# Values estimated by a neural network for materials that may not exist (not simulated directly)

Q: What does ML-r2SCAN meta-GGA give for neutral V_Ba in BaSn2O3 (space group Cmc2_1) (at the Ba-rich extreme)?
A: The ΔEf without atomic relaxation is 8 eV.

Task: estimate the ML-r2SCAN meta-GGA result for neutral V_S in In2MoS6 (space group P321) (at the S-rich extreme).
Answer: ΔEf without atomic relaxation 1.9 eV

Q: What does ML-r2SCAN meta-GGA give for neutral V_Ba in Ba2AuN (space group Cmcm) (at the Ba-rich extreme)?
A: The ΔEf without atomic relaxation is 4.3 eV.

Task: estimate the ML-r2SCAN meta-GGA result for neutral V_Pb in SrPrMgPb (space group F-43m) (at the Pb-rich extreme).
Answer: ΔEf without atomic relaxation 2.6 eV

Q: What does ML-r2SCAN meta-GGA give for neutral V_N in ordered Ga0.5Al0.5N (space group Pmc2_1) (at the N-rich extreme)?
A: The ΔEf without atomic relaxation is 5 eV.

Task: estimate the ML-r2SCAN+rVV10 result for a neutral Sb vacancy in Ga4Sb3As (space group P-43m) (Sb-rich).
Answer: ΔEf without atomic relaxation 3.7 eV

Task: estimate the ML-r2SCAN meta-GGA result for neutral V_Al in ScAl2 (space group P6_3/mmc) (at the Al-rich extreme).
Answer: ΔEf without atomic relaxation 2.1 eV

Task: estimate the ML-r2SCAN meta-GGA result for neutral V_Mo in HgMoO4 (space group C2/c) (at the Mo-rich extreme).
Answer: ΔEf without atomic relaxation 18 eV